# ML estimates

[ML-DFT-r2SCAN] TlBiTeSe in R-3m: shear modulus G = 17.6 GPa
[ML-r2SCAN+rVV10] monoclinic C8H15F3N4O4 in P2_1: shear modulus G = 7.1 GPa
[ML-DFT-r2SCAN] trigonal BiCu2SbS4 in P3m1: shear modulus G = 24.6 GPa
[ML-r2SCAN+rVV10] rhombohedral SrPr3Cu4 in R-3m: shear modulus G = 21.2 GPa
[ML-DFT-r2SCAN] tetragonal Y5Al10Fe3Sn2 in I4/mcm: shear modulus G = 62 GPa
[ML-DFT-r2SCAN] cubic Cu5V2O8 in F-43m: shear modulus G = 22.3 GPa
[ML-DFT-PBEsol] Fe15Nb17 in R-3m: shear modulus G = 80 GPa
[ML-DFT-r2SCAN] Li3Y4ZrAl2B6 in P-3m1: shear modulus G = 52 GPa
[ML-DFT-PBEsol] orthorhombic Zr4AuGa3 in Pmm2: shear modulus G = 59 GPa
[ML-DFT-r2SCAN] monoclinic BiY6Se5 in C2/m: shear modulus G = 39.6 GPa
[ML-DFT-r2SCAN] LaYH4 in R-3m: shear modulus G = 45.5 GPa
[ML-DFT-r2SCAN] orthorhombic FeHfMg2 in Cmcm: shear modulus G = 33.5 GPa